Machine-learning estimates, not calculations

At the ML-estimated r2SCAN level, Sb interstitial in charge state +1 in quartz-type GeO2 shows a migration barrier of 0.78 eV. At the ML-HSE06 level, a complex of Al replacing a B atom and an O atom occupying a N site in cubic BN shows a fixed-charge binding energy for Al_B(0) + O_N(+1) → Al_B–O_N(+1) of 0.45 eV.